Machine-learning estimates, not calculations

* polar orthorhombic HfO2 (space group Pca21), H_i-Mn_i complex: ML-predicted HSE06 defect-pair binding energy for H_i(+1) + Mn_i(+3) → H_i–Mn_i(+4) -0.32 eV
* ceria (CeO2) (space group Fm-3m), P replacing a Ce atom next to a K_i interstitial: surrogate HSE06 (remark: shallow levels aren't counted) transition level for 0/-2 relative to the VBM 3.2 eV
* rhombohedral LaAlO3 (space group R-3c), Y atom occupying an Al site beside Si in place of one La atom: ML-HSE06 binding energy (positive if they attract) (between neutral defects) 0.52 eV
* 4H-SiC, magnesium substituting for silicon paired with interstitial nitrogen: ML-predicted HSE06 binding energy (positive if they attract) (Mg_Si(-2) + N_i(0) → Mg_Si–N_i(-2)) 0.53 eV
* β-Ga2O3, nearest-neighbor pair of a N interstitial and Al in place of one Ga atom: surrogate HSE06 binding energy in the neutral charge state 0.06 eV
* 2H-WSe2, Cd_W-Fe_i complex: ML-estimated HSE06 binding energy (positive if they attract) (Cd_W(-2) + Fe_i(+1) → Cd_W–Fe_i(-1)) 1.67 eV
* wurtzite GaN (space group P63mc), Sn on Ga's site next to W on Ga's site: estimated HSE06 fixed-charge binding energy (q = +4) -1.44 eV
* zircon, ZrSiO4, first-neighbour pair formed by the Se_O substitutional defect and an extra Mn atom between lattice sites: ML-predicted HSE06 energy lowering upon pairing, Se_O(0) + Mn_i(+1) → Se_O–Mn_i(+1) 0.39 eV
* β-Si3N4, nearest-neighbor pair of an indium atom occupying a silicon site and indium at a silicon site: ML-HSE06 fixed-charge binding energy (q = -1) 0.14 eV
* ZrO2 (space group P42/nmc), interstitially diffusing Na carrying total charge +1, tetragonal: ML-estimated HSE06 diffusion barrier 1.99 eV
* θ-Al2O3, nearest-neighbour pair of Se occupying one O site and substitutional Li on the Al site: ML-predicted HSE06 binding energy for all-neutral constituents 3.34 eV
* HfZrO4 (space group Pc), substitutional Te on the O site and Sb at a site normally held by Zr on neighbouring sites, an ordered alloy: estimated HSE06 binding energy (positive if they attract) (Sb_Zr(-1) + Te_O(0) → Sb_Zr–Te_O(-1)) 0.73 eV
* zinc-blende ZnTe, K interstitial in the first coordination shell of the Sn_Zn substitutional defect: surrogate HSE06 binding energy (attraction positive) for Sn_Zn(0) + K_i(+1) → Sn_Zn–K_i(+1) 0.24 eV
* cubic BN, O on the N sublattice paired with Zr on the B sublattice at nearest-neighbour distance: estimated HSE06 pair binding energy for a Fermi level at mid-gap -0.19 eV
* alpha-quartz SiO2, complex of a fluorine interstitial and an extra, interstitial potassium atom: ML-predicted HSE06 binding energy of the complex formed via F_i(0) + K_i(+1) → F_i–K_i(+1) 0.4 eV
* c-Si, Ag on Si's site next to Sn on Si's site: ML-HSE06 binding energy of the +1 complex 0.34 eV
* rock-salt MgO, complex of a Mn interstitial and interstitial Na: ML-HSE06 complex binding energy, Mn_i(+2) + Na_i(+1) → Mn_i–Na_i(+3) -0.69 eV
* zinc-blende GaP, first-neighbour pair formed by interstitial Ni and W occupying one Ga site: surrogate HSE06 (remark: shallow levels aren't counted) transition level below conduction band (+2/+1) 1.75 eV
* zinc-blende GaAs, W_Ga substitutional defect with substitutional Te on the As site as its nearest neighbour: ML-HSE06 (remark: shallow levels aren't counted) transition level above valence band (+2/+1) 0.63 eV
* rutile SnO2, single N atom replacing O adjacent to the P_Sn substitutional defect: ML-estimated HSE06 equilibrium binding energy at the conduction band's bottom 0.87 eV
* bixbyite In2O3, Ta in interstitial configuration with charge +4: ML-estimated HSE06 hopping barrier for long-range diffusion 1.75 eV
* SnO (space group P4/nmm), migration of interstitial Be, tetragonal, charge 0: ML-estimated r2SCAN migration barrier 0.84 eV
* 2H-MoS2, complex of beryllium at a molybdenum site and copper substituting for molybdenum: surrogate HSE06 binding energy of the complex formed via Be_Mo(-1) + Cu_Mo(-1) → Be_Mo–Cu_Mo(-2) 0.67 eV
* bixbyite Sc2O3, W_Sc substitution beside F on the O site: estimated HSE06 (remark: shallow levels aren't counted) transition level above valence band (-2/-3) 5.66 eV